These calculated values have been blurred a little, so none is exact.

Question: For C2/c Ta2O5(100) on Cmc21 Si2N2O(100), what is the CBM of Ta₂O₅ relative to Si₂N₂O in approximate r2SCAN+rVV10 with HSE06 band edges? Answer: about -3.22 eV.
When orthorhombic PdSe₂(001) with a cubic Si(100) overlayer is treated with approximate r2SCAN+rVV10 with HSE06 band edges, the CBM of Si relative to PdSe₂ is -0.27 eV.
Entry for the V(O)-N(O) associate in zircon-type ZrSiO₄: approximate HSE06 association energy (isolated defects minus complex) for neutral pair from neutral constituents = about 1.2 eV.
Our approximate r2SCAN estimate of the upper bound to the energy barrier for 2D migration in the (0 1 0) plane for titanium diffusing interstitially in HfO₂ (Pca2₁, polar orthorhombic, +2 charge state, unpaired electrons: 2) (remark: r2SCAN's barrier changed by +0.40 eV from the smaller supercell to the larger, so it may not be converged in the cell's size; If the spin changes on the way, to 0 unpaired electrons, the barrier in r2SCAN could be as low as 2.57 eV) is 3.01 eV.
When Cu on Ga's site next to Ga on As's site in zinc-blende GaAs (F-43m) (remark: Cu_Ga–Ga_As(+2) can rearrange into a lower defect; Cu_Ga–Ga_As can rearrange into a lower defect) is treated with approximate r2SCAN, the (+2/0) CTL above the VBM is 0.48 eV.
Using approximate r2SCAN (VASP, relaxed, spin orbit: False), we find that the E_seg (bulk → site) for In for Si in plane 3 (site 1, with 3 Ge and 1 Si as neighbours) at a contact of amorphous Ti0.50(Si,Ge)0.50 on Si0.5Ge0.5, sample 4 is -0.40 eV.
For B on Be's site next to Li on Be's site in wurtzite BeO (P63mc), we find the approximate HSE06 association energy (isolated defects minus complex) for neutral pair from neutral constituents to be 8.4 eV.
For Sc on Hf's site next to a vacancy of O in monoclinic HfO2 (P21/c), the (0/-1) CTL above the VBM expected from approximate r2SCAN is about 4.01 eV.
Checked the approximate HSE06 association energy (isolated defects minus complex) for Fermi level at the host's own trapped hole's level for Si on Zr's site next to a vacancy of O in monoclinic ZrO2 (P21/c) and got 0.6 eV.
Question: For As for Si in plane 2 (site 1, with 1 Ti and 4 Si as neighbours) at a contact of amorphous Ti0.50Si0.50 on Si, sample 7, what is the change in electron barrier height (ΔΦ_B,n) in approximate HSE06 + SOC? Answer: about -0.2 eV.
The approximate HSE06 prediction for the association energy (isolated defects minus complex) for neutral pair from neutral constituents of the Naᵢ-Al(Si) associate in diamond cubic Si is about 1.97 eV.
Density functional theory with approximate r2SCAN puts the energy change on moving the impurity from bulk germanium to the interface for interstitial Cu at the Ge/Si₀.₂₅Ge₀.₇₅(001) interface (0.79×10¹⁴ atoms/cm²) (remark: another sort of site lies lower; the alloy is an ordered stand-in) at -0.1 eV.
For a system consisting of Cl on O's site next to Y on Zr's site in monoclinic ZrO2 (P21/c) (remark: the host may rearrange around Cl_O–Y_Zr(+2)), the approximate r2SCAN metastable (+2/+1) CTL above the VBM is about -0.45 eV.
Our approximate r2SCAN+rVV10 estimate of the unrelaxed work of separation W_sep for ML GeSe contacted by Os(0001) (remark: the sheet didn't stay whole) is about 2.4 J m⁻².
Approximate r2SCAN predicts the association energy (isolated defects minus complex) for O(Se)[0] + V(W)[-2] → (O(Se)-V(W))[-2] for the V(W)-O(Se) associate in 2H-WSe₂ (P6₃/mmc) to be 0.64 eV.
System: Hf on Al's site next to interstitial H in θ-Al2O3 (C2/m); functional: approximate HSE06; association energy (isolated defects minus complex) for neutral pair from neutral constituents: 4.02 eV.
